# Properties predicted by machine learning for real and hypothetical materials (not calculations)

Sr2Ta2O7(010) (Cmcm) on SrGeTeO6(11-22) (P312) by ML-r2SCAN+rVV10 (remark: this method failed a lab check) => separation work 0.9 J/m^2
W2C(101) (Pbcn) on Nb3Si2(100) (P4/mbm), fit 3 by ML-r2SCAN+rVV10 (remark: this method failed a lab check) => separation work 4.8 J/m^2
AlInAs2(100) (P-4m2) [zincblende (110)] on Gd2Sn2O7(110) (Fd-3m) by ML-r2SCAN+rVV10 (remark: this method failed a lab check) => separation work 1.1 J/m^2
P63/mmc Mg(10-10) on I-42d CuGaS2(103) by ML-r2SCAN+rVV10 (remark: this method failed a lab check) => separation work 1.4 J/m^2